Estimates for ideal, clean interfaces

## Ti-terminated Ti₂SC (0001)–Ba (110) interface
surrogate r2SCAN+rVV10 results
remark: this method has passed no lab check, and failed one on pairs that react
work of separation: 1.68 J/m²

## fcc Pd (100)/trigonal AgScSe₂ (0001)
surrogate r2SCAN+rVV10 results
remark: this method failed a lab check: work of separation
work of separation: 1.61 J/m²

## Mn5Si3-type Y₅Si₃ (101̄0)/body-centered tetragonal In (101)
surrogate r2SCAN+rVV10 results
work of separation: 2.17 J/m²

## fcc Cu (100)/CsCl-type PrHg (110)
surrogate r2SCAN+rVV10 results
work of separation: 2.42 J/m²

## cubic MgAu (100)/cubic ZrN (100)
surrogate r2SCAN+rVV10 results
work of separation: 2.26 J/m²

## ReB₂ (112̄0)–Mo (110) interface
surrogate r2SCAN+rVV10 results
remark: this method has passed no lab check, and failed one on pairs that react
work of separation: 5.59 J/m²

## R-3c Ti2O3(11-20) on P63/mmc Ti(10-11)
surrogate r2SCAN+rVV10 results
work of separation: 3.59 J/m²

## rhombohedral NiS (112̄0)/orthorhombic Ir₃Si₄ (100)
surrogate r2SCAN+rVV10 results
work of separation: 1.71 J/m²

## rhombohedral Sb (011̄5)/rhombohedral Bi₂Te₂S (0001)
surrogate r2SCAN+rVV10 results
remark: this method failed a lab check: work of separation
work of separation: 0.25 J/m²

## cubic Fe₄N (110)/tetragonal ScVO₄ (101)
surrogate r2SCAN+rVV10 results
remark: this method failed a lab check: work of separation
work of separation: 1.78 J/m²

## P4/mbm V3B2(201) on Pnma Cr3C2(001)
surrogate r2SCAN+rVV10 results
work of separation: 5.49 J/m²

## tetragonal Si₃Ge (110) [diamond structure (100)]/monoclinic ZrSe₃ (001)
surrogate r2SCAN+rVV10 results
work of separation: 0.39 J/m²

## cubic BaZrO₃ (100)/rhombohedral ZrCl₂ (0001)
surrogate r2SCAN+rVV10 results
work of separation: 0.31 J/m²

## cubic HfW₂ (111)/MAX-phase V₂GaC (0001)
surrogate r2SCAN+rVV10 results
work of separation: 5.69 J/m²

## hexagonal V₂AlC (0001)/cubic ScAs (100)
surrogate r2SCAN+rVV10 results
work of separation: 3.04 J/m²

## orthorhombic antiperovskite Sr₃SiO (100)/cubic CaO (100)
surrogate r2SCAN+rVV10 results
work of separation: 0.43 J/m²